formula; symmetry; theory; imaginary part of the dielectric constant due to interband transitions at 0.75 eV
Ni6 Sr1 Zn6; Immm; ML-r2SCAN meta-GGA; 57
B1 Fe4 Mg1; P6/mmm; ML-r2SCAN meta-GGA; 47.1
Ba1 Ga3 Pd1; I4mm; ML-r2SCAN meta-GGA; 42.1
Bi4 La5 Ni2; P42/mmc; ML-r2SCAN+rVV10; 21.8
CaYNi4In2; Pmm2; ML-r2SCAN meta-GGA; 49.4
Ba1 Ca2 Mn8 Zn1; Pbam; ML-r2SCAN meta-GGA; 38.4
Ga2PbSi2; Cmcm; ML-r2SCAN meta-GGA; 25.4
Fe2 Li1 Na1 P2; P4mm; ML-r2SCAN meta-GGA; 8.8
Sc4Cu6Sb7As2Ru2; C2/m; ML-r2SCAN meta-GGA; 35.3
In2SnBi; P21/m; ML-r2SCAN+rVV10; 101
Bi4 La2 Zn3; Cmce; ML-r2SCAN+rVV10; 36.1
CaSc2MgZn4; R-3m; ML-r2SCAN meta-GGA; 37.0
Au1 In2 Nb3 Sn1 Sr1; Pc; ML-r2SCAN meta-GGA; 34.2
Au1 Ca1 Sb1; Imm2; ML-r2SCAN meta-GGA; 7.9
CaPt2Al3; Pn-3m; ML-r2SCAN meta-GGA; 64
Ti3GeO; Cmcm; ML-r2SCAN meta-GGA; 49.5
C2 Pr2 S1; C2/m; ML-r2SCAN+rVV10; 17.2
Al1 Cu8 Pt2 Ta6 Ti1; P21/m; ML-r2SCAN meta-GGA; 59
Co1 Ru1 Si2 Sr1; I-4m2; ML-r2SCAN meta-GGA; 19.2
Pd1 Y2 Zn3; Pmm2; ML-r2SCAN meta-GGA; 55
Al1 Au2 Ni4; Cmmm; ML-r2SCAN meta-GGA; 63
Ag2 Mg1 Sn1; P4/mmm; ML-r2SCAN meta-GGA; 27.3
Al2 Au1 Sr3; P-3m1; ML-r2SCAN+rVV10; 33.0
Ba2PdAl7; C2/m; ML-r2SCAN meta-GGA; 42.2
Ge1 In1 Ir1; F-43m; ML-r2SCAN meta-GGA; 30.8
La3 Pt2 Sb1; Immm; ML-r2SCAN+rVV10; 21.1
Y4InCu3; R-3m; ML-r2SCAN meta-GGA; 31.9
La2Zn6Fe6CuHg; P4/mmm; ML-r2SCAN meta-GGA; 55
Zn2Sb3Au3C4; P-3m1; ML-r2SCAN meta-GGA; 22.8
U5TiMg4; P4/mmm; ML-r2SCAN meta-GGA; 65
As3 F3 Sc2 Zn1; P4mm; ML-r2SCAN meta-GGA; 4.33
Pd1 Si1 V3; Imma; ML-r2SCAN meta-GGA; 48.8